These calculated values have been blurred a little, so none is exact

{"formula": "monoclinic HfO2", "sg": "P21/c", "case": "C on O's site next to S on O's site", "xc": "approximate HSE", "remark": "a level of C_O–S_O may be missing", "binding energy (positive if they attract) (between neutral defects) [eV]": 2.28}